a-Ge31W12Se57
functional: ML-r2SCAN with HSE06's shift
remark: a learned potential made the glass; this method failed a lab check
predicted Tauc gap: 1.4 eV

InLa3O6 (space group #36), H in an interstitial position (H_i)
functional: an ML model of the study of a defect (r2SCAN, against HSE06's band edges)
remark: further charges may be stable
defect's formation energy in mid-gap, under the growth that favours it: 0.2 eV

I4/mmm NbGa3(101) on R-3m B6As(01-12)
functional: ML-r2SCAN+rVV10 with HSE06 band edges
remark: this method failed a lab check
electron barrier: 1.4 eV

amorphous 62SiO2–38HfO2 (mol%)
functional: ML-r2SCAN+rVV10
remark: a learned potential made the glass
formation energy: -3.2 eV/atom